Compound  Symmetry  System  Functional  E_f [eV]
GeNa2Se3  #14  neutral sodium monovacancy (V_Na), Na-rich  ML-DFT-r2SCAN  3.22
Rb3YCd3B4O12  C2/c  neutral B vacancy, B-rich  ML-DFT-r2SCAN  8.86
Ac7O43SSc9W7  #163  neutral scandium monovacancy (V_Sc), Sc-rich  ML-DFT-r2SCAN  5.73
B2CdO8V6Yb2  #146  neutral oxygen monovacancy (v_O), O-rich  ML-DFT-r2SCAN  5.65
Au2RhSb7Th5  #11  neutral rhodium monovacancy (V_Rh), Rh-rich  ML-r2SCAN+rVV10  2.03
As3Ta5  #140  neutral tantalum monovacancy (V_Ta), Ta-rich  ML-DFT-r2SCAN  0.45
AlFeRh2  #139  neutral rhodium monovacancy (V_Rh), Rh-rich  ML-DFT-r2SCAN  1.97
barium sulfate (BaSO4)  #14  neutral oxygen monovacancy (V_O), O-rich  ML-DFT-r2SCAN  3.05